crystal & symmetry & functional & B$_{0}$ [GPa] \\
\hline
Zn$_{2}$Be$_{4}$Sb$_{4}$As$_{2}$Se$_{21}$ & P-1, no. 2 & ML-DFT (PBEsol) & 22.9 \\
strontium lanthanum telluride SrLa$_{2}$Te$_{4}$ & I-42d, no. 122 & ML-r²SCAN+rVV10 & 47.2 \\
Y-Pt-Sn-Ga compound Y$_{2}$Pt$_{4}$Sn$_{3}$Ga & P-4m2, no. 115 & ML-DFT (r2SCAN) & 124 \\
titanium molybdenum chromium carbide Ti$_{2}$Mo$_{3}$CrC$_{6}$ & P3m1, no. 156 & ML-DFT (PBEsol) & 322 \\